# Predictions of a model fitted to DFT for possibly hypothetical materials (not calculations)

Calculations on amorphous Al0.5Ta0.5O1.45N0.36 on Si with ML-r²SCAN with hybrid band edges (remark: a learned potential made the glass; this method failed a lab check) yield an electron barrier of 0.5 eV.

With ML-r²SCAN+rVV10 with HSE06 band edges, we obtain for barium oxide (110) covered by iron (110) an electron barrier of 0.1 eV.

Calculations on Sr2NiF6 (P42/mnm) with ML-r²SCAN+U yield a hole mass of 28 m_e.

With ML-r²SCAN, we obtain for Co and Si on each other's sites in Rh2CoSi2 (C2/m) (charge: 0) an energy to exchange two nearby atoms of 1.6 eV.

Calculations on Cd vacancy in MgCdSn2As4 (I-4) (in the growth that favours it most) with ML-r²SCAN+rVV10 with HSE06 band edges (remark: further charges may be stable) yield a formation energy with Fermi level in mid gap of 2.0 eV.

Calculations on amorphous Ga₀.₅₉Al₀.₂₇Y₀.₀₇La₀.₀₇O₀.₉₃N₀.₃₈ with ML-r²SCAN (remark: a learned potential made the glass) yield a predicted gap with tail states of 2.7 eV.

With ML-r²SCAN with HSE06 band edges, we obtain for a substitutional Ga impurity at the Mg site in MoMgO₃ (P1̄) (remark: further charges may be stable) a transition level above valence band (0/-1) of 1.9 eV.

Calculations on amorphous La₂O₃-SiO₂-Y₂O₃ (molar ratio 55.6:41.3:3.2) with ML-r²SCAN (remark: a learned potential made the glass) yield a predicted gap with tail states of 4.2 eV.

With ML-HSE06, we obtain for LiLa4CuO8 (Cmmm) an electronic permittivity of 4.7.

With ML-r²SCAN with hybrid band edges, we obtain for an a-Lu₀.₈Nd₀.₂O₁.₂₉N₀.₁₄/4H-SiC gate stack (remark: a learned potential made the glass; this method failed a lab check; 4f levels left out) an electron barrier of 0.0 eV.

With ML-r²SCAN with HSE06's shift, we obtain for amorphous Hf₈₇Sn₁₃ (remark: a learned potential made the glass; this method failed a lab check) a predicted Tauc gap of 2.6 eV.

With ML-HSE06, we obtain for Sr6HIBrN3 (P21) a predicted band gap of 2.8 eV.

With ML-r²SCAN, we obtain for a Zr₃Sn electrode on a-HfO₂ (remark: a learned potential made the glass) a unrelaxed work of separation of 2.7 J/m².

With ML-r²SCAN+rVV10 with HSE06 band edges, we obtain for La-ended lanthanum oxyorthosilicate (010) covered by silver (001) an electron barrier of 2.5 eV.

Calculations on the In₀.₅Al₀.₁₈₇₅Ga₀.₃₁₂₅As/In₀.₄₃₇₅Al₀.₄₃₇₅Ga₀.₁₂₅As heterojunction, coherently strained to (001)-oriented InP with ML-HSE06+SOC (remark: this method failed a lab check) yield an electron barrier from the first layer into the second of 0.3 eV.

With ML-r²SCAN, we obtain for Al₃Li₂Y₂ (C2/m) a plasma frequency of 3.3 eV.

Calculations on Ca₂AlMo₂O₁₂V (I4₁/a) with ML-r²SCAN yield a mean electron mass of 5 electron masses.

Calculations on In0.75Ga0.25As0.5625P0.4375/Al0.875Ga0.125Sb on InP(001) with ML-HSE06+SOC (remark: this method failed a lab check) yield an electron barrier from the first layer into the second of 0.8 eV.

With ML-r²SCAN, we obtain for the (011) surface of Lu2(B3O7)(OH) (Pnma) (from the bulk band edges) an ionization potential of 7.4 eV.

With ML-r²SCAN, we obtain for CdTiCa₄SO₁₄ (P312) a bulk modulus of 104 GPa.

With ML-r²SCAN, we obtain for the (100) surface of Ba2Mg2Zn3 (C2/m) a surface energy of 0.6 J/m².

Calculations on the (24-1) surface of Ga4SiO8 (C2/m) with an ML model of the study of adsorption in HSE06+D4 (starting from r²SCAN+rVV10's structures) yield an adsorption energy of CO by HSE06+D4 of -0.8 eV.

With ML-r²SCAN+rVV10, we obtain for Pm-3m RuAl(100) on P2/c YTaO4(11-1), fit 3 (remark: this method failed a lab check) a work of separation of 1.9 J/m².

Calculations on amorphous ZrO₂-La₂O₃-GeO₂ (molar ratio 61.1:19.8:19.2) with ML-r²SCAN+rVV10 (remark: a learned potential made the glass) yield a density of 5.6 g/cm³.